formula & symmetry & method & remark & result \\
\hline
NaLiCaPbF$_6$ & P2$_1$/c & ML-r2SCAN shifted to the HSE06 gap & - & photon energy hν at the 1 per micron onset of direct absorption 6.56 eV \\
Ru$_2$MnGa & Fm-3m & ML-r2SCAN & - & −ε′/ε″ (633 nm) 0.02 \\
Sc$_8$Ta$_7$O$_{24}$(PO$_4$) & Cm & ML-r2SCANh & - & V/N 12.2 Å3/atom \\
La$_3$YSe$_6$ & P2$_1$/c & ML-HSE06 & - & estimated band gap with SOC 2.26 eV \\
lutetium niobate & I4$_1$/amd & ML-HSE06 & - & estimated direct gap E$_g$^dir 5.65 eV \\
LaGa & Pnma & ML-r2SCAN & - & highest phonon frequency ω$_{max}$ 175 1/cm \\
KLi$_4$TlBi$_6$Se$_{12}$ & C2/m & ML-r2SCAN shifted to the HSE06 gap & - & refractive index at 589 nm 4.37 \\
melt-quenched amorphous Al–Hf–Sr–O (16.8 at.% Al, 13.6 at.% Hf, 8.6 at.% Sr and 61 at.% O) & - & ML-r2SCAN+rVV10 & a learned potential made the glass & average cation coordination 5.55 \\
Sr2Hf6Nb3Ag22Ir3 & Pmmm & ML-r2SCAN & - & DOS at E$_F$ 0.506 per eV per atom \\
CaZrN2 & P4/nnc & ML-r2SCAN & - & effective mass of electrons in the (001) plane 0.224 mₑ \\
PuPaMoO$_6$ & P4$_2$nm & ML-r2SCAN+U and HSE06 & - & magnitude of the hydrostatic piezoelectric coefficient d$_h$ 1.04 pC/N \\
tetragonal Cu$_2$ZnSiTe$_4$(001)/defect chalcopyrite zinc aluminum selenide (100) heterojunction & - & ML-r2SCAN+rVV10 with HSE06 band edges & - & E$_c$(Cu$_2$ZnSiTe$_4$) - E$_c$(ZnAl$_2$Se$_4$) 0.20 eV \\